Surrogate-model predictions

crystal  symmetry  case  theory  remark  result
monoclinic hafnium dioxide  #14  (C_Hf + S_O) complex  ML-hybrid DFT (HSE06)  shallow levels aren't counted  transition level above valence band (+4/+2) 2.07 eV
hexagonal lanthanum(III) oxide  #164  migration of the Te interstitial, neutral  surrogate DFT (r2SCAN)  -  migration barrier 0.73 eV
B4 zinc monoxide  -  (Al_Zn + Ge_Zn) complex  surrogate hybrid DFT (HSE06)  -  binding energy (positive if they attract) (Fermi level at the conduction band's bottom) -0.02 eV
monoclinic zirconium oxide  #14  migration of the N interstitial, +5 charge state  ML-estimated DFT (r2SCAN)  -  migration barrier 1.51 eV
HfSiO4  I41/amd  Y on Hf's site next to a vacancy of Si  ML-predicted hybrid DFT (HSE06)  shallow levels aren't counted  transition level above valence band (+1/0) 0.48 eV
CuAu-I ordered InGaAs2  -  (Cu_In + K_In) complex, an ordered alloy  ML-predicted hybrid DFT (HSE06)  -  binding energy (positive if they attract) (Cu_In(0) + K_In(0) → Cu_In–K_In(0)) 0.69 eV
wurtzite GaN  P63mc  interstitial Be next to interstitial vanadium (V, which isn't a vacancy)  surrogate hybrid DFT (HSE06)  shallow levels aren't counted  transition level above valence band (+3/+2) 1.78 eV
diamond cubic elemental silicon  #227  (B_Si + Cl_i) complex  ML-estimated hybrid DFT (HSE06)  -  binding energy (positive if they attract) (B_Si(-1) + Cl_i(+1) → B_Si–Cl_i(0)) 0.77 eV
α-aluminium oxide  #167  (Ge_Al + Cr_i) complex  ML-predicted hybrid DFT (HSE06)  -  binding energy (positive if they attract) (Ge_Al(-2) + Cr_i(-1) → Ge_Al–Cr_i(-3)) 1.34 eV
anatase titanium(IV) oxide  -  (C_O + Zr_Ti) complex  surrogate hybrid DFT (HSE06)  shallow levels aren't counted  transition level above valence band (+6/+4) 2.49 eV
zinc-blende gallium monoarsenide  #216  migration of the Bi interstitial, +1 charge state  ML-DFT (r2SCAN)  -  migration barrier 1.14 eV
diamond-cubic germanium  #227  migration of the Br interstitial, -1 charge state  ML-DFT (r2SCAN)  -  migration barrier 1.17 eV
zinc-blende cadmium(II) telluride  #216  migration of the Mo interstitial, +2 charge state  ML-DFT (r2SCAN)  -  migration barrier 0.72 eV
C  Fd-3m  Ga on C's site next to Sb on C's site  surrogate hybrid DFT (HSE06)  -  binding energy (positive if they attract) (Ga_C(-1) + Sb_C(+1) → Ga_C–Sb_C(0)) -0.55 eV
rhombohedral yttrium oxide fluoride  #166  vacancy-assisted diffusion of substitutional Lu on Y sites, -3 charge state  ML-estimated hybrid DFT (HSE06)  -  migration barrier 3.13 eV
α-quartz silicon(IV) oxide  #154  migration of the Cr interstitial, +3 charge state  estimated hybrid DFT (HSE06)  -  migration barrier 0.52 eV